Approximate values from a learned model for known or invented materials

Formula  Theory  Result
tetragonal Hf2Ge (211) on top of hexagonal Ru (0001), fit 2  ML-r2SCAN+rVV10  work function difference (Hf2Ge minus Ru) -1.0 eV
Fm-3m NiSi2(111) on P6/mmm SrAg5(10-10)  ML-r2SCAN+rVV10  work function difference (NiSi2 minus SrAg5) 0.9 eV
AlB2-type YSi2 (11-20) on top of tetragonal NbPd3 (001)  ML-r2SCAN+rVV10  work function difference (YSi2 minus NbPd3) -0.9 eV
cubic ScPd3 (110) on top of TiSi2 (111) [Fddd]  ML-r2SCAN+rVV10  work function difference (ScPd3 minus TiSi2) -0.1 eV
Pm-3m BaMoO3(100) on Fm-3m ScSb(100)  ML-r2SCAN+rVV10  work function difference (BaMoO3 minus ScSb) -1.0 eV
P21/m NbSe3(001) on Pm-3n W(110)  ML-r2SCAN+rVV10  work function difference (NbSe3 minus W) 0.6 eV
cubic PtAl (111) on top of orthorhombic Ru5Si3 (100)  ML-r2SCAN+rVV10  work function difference (PtAl minus Ru5Si3) 0.1 eV
cubic ScAs (100) on top of tetragonal SrNb4O6 (001)  ML-r2SCAN+rVV10  work function difference (ScAs minus SrNb4O6) 1.4 eV
rhombohedral SrSn2As2 (0001) on top of B20 PdGa (100)  ML-r2SCAN+rVV10  work function difference (SrSn2As2 minus PdGa) -0.8 eV
trigonal IrGe4 (10-11) on top of hexagonal WC (11-20), fit 4  ML-r2SCAN+rVV10  work function difference (IrGe4 minus WC) -0.1 eV
orthorhombic CaAg (010) on top of fcc Cu (100)  ML-r2SCAN+rVV10  work function difference (CaAg minus Cu) -1.8 eV
cubic HoTl (111) on top of orthorhombic W2C (111), fit 3  ML-r2SCAN+rVV10  work function difference (HoTl minus W2C) -1.1 eV
Td-WTe2 (001) on top of tetragonal W5Si3 (101), fit 2  ML-r2SCAN+rVV10  work function difference (WTe2 minus W5Si3) 0.0 eV
cubic NdB6 (111) on top of hexagonal YB2 (11-20), fit 3  ML-r2SCAN+rVV10  work function difference (NdB6 minus YB2) 0.9 eV
fcc Pt (110) on top of orthorhombic V6Si5 (110)  ML-r2SCAN+rVV10  work function difference (Pt minus V6Si5) 0.6 eV
P63/mmc Ti(0001) on Pm-3m VIr3(100)  ML-r2SCAN+rVV10  work function difference (Ti minus VIr3) -0.5 eV